compound, symmetry, theory, remark, result
Y₁₂Ge₄Pd₃Pt₃S₂, R3m, ML-r²SCAN+rVV10, "probably metallic, and in good metals electrons carry most of the heat", minimal lattice thermal conductivity (k_min) 0.64 W m⁻¹ K⁻¹
BaTa(AlF4)F6, P21/c, ML-r²SCAN shifted to the HSE06 gap, -, maximum theoretical PV efficiency for a 0.5-micrometer-thick absorber (direct absorption only) 0 %
MgMnGa₂O₆, R-3, ML-r²SCAN+U, -, total magnetic moment per atom 0.04 Bohr magnetons per atom
Mg₂OCl₂(001) surface, I4₁/amd, ML-DFT (r2SCAN), -, predicted E_gap at the surface 5.5 eV